Formula & Symmetry & Functional & Estimated band gap [eV] \\
\hline
Mg$_{6}$Mn$_{4}$AlSi & I4/mmm & ML-r²SCAN & 0.00 \\